Estimates, from a fitted model

For each compound: ML-estimated band gap E_g [eV]; ML-estimated bulk modulus K [GPa]; ML-estimated total thermal conductivity [W/(m K)]; ML-estimated heat of formation [eV/atom]
TbZnV0.1P0.9O is 1.52, 108, 3.0, -2.1
NiTe0.2Se1.8 is 0.33, 77, 3.6, -0.32
La3GaO6 is 5.09, 125, 2.8, -3.4
B2Mo3O12 is 3.17, 30.2, 5.2, -2.1
Pb0.99Mg0.01S is 0.43, 53, 2.1, -0.52
Ba3Tb2Sb4S16 is 2.10, 32.7, 0.74, -1.2
BaS0.6Se0.4 is 3.47, 44.2, 3.5, -2.4
Zn0.9Ni0.1O is 3.28, 145, 12, -1.7